Machine-learning estimates, not calculations

crystal	case	functional	remark	transition level ε(-/2-) measured from the VBM [eV]
A-type La2O3	S_O-Ga_O complex	estimated DFT-HSE06	shallow levels aren't counted	4.42